Wherever a method is named below, the value is a machine-learned estimate of what it would give, not a calculation or measurement. Some random noise has been added.

Property: interfacial dopant segregation energy; system: interstitial chromium at the interface between aluminum and silicon (111) (remark: an idealized interface); surrogate r2SCAN value: -1.8 eV.
For a system consisting of gallium occupying one Si site at the interface that silicon (100) forms with V3Ir (remark: an idealized interface), the surrogate r2SCAN best-site segregation energy is -0.9 eV.
Surrogate HSE06 predicts the pair binding energy (neutral defects, energy released on pairing) for the Se–Pt complex (Se(O)–Pt(Zr)) in baddeleyite (ZrO₂) to be about 2.0 eV.
Density functional theory with surrogate HSE06 puts the capture energy (drop in energy on adding one neutral interstitial to the neutral cluster) for the complex formed when chromium at an interstitial site joins a vacancy whose nearest neighbours include three Zn in diamond-cubic Ge (Fd-3m) at 1.76 eV.
For the interfacial dopant segregation energy of the tungsten interstitial at the boundary between germanium (100) and a film of chromium (bcc) (remark: an idealized interface), surrogate r2SCAN yields about -3.57 eV.
If surrogate r2SCAN+rVV10 is used for osmium (0001) bonded to B-ended titanium diboride (0001) with chlorine at a dose of 9.0e14 cm^-2 in between (remark: this method has passed no lab check, and failed one on pairs that react), the resulting relaxed work of separation (cost per unit area of detaching the film, with the impurity on the more favourable face) is 0.5 J/m^2.
The surrogate r2SCAN+rVV10 data give the relaxed work of adhesion for indium (101) on niobium monoboride (010) with 2.6e14 oxygen atoms per square centimetre where the two meet (remark: this method has passed no lab check, and failed one on pairs that react) as about 2.47 J/m^2.
Density functional theory with surrogate HSE06 puts the binding energy (positive if they attract) (between neutral defects) for interstitial H next to interstitial Pt in ZnTe (F-43m) at 2.03 eV.
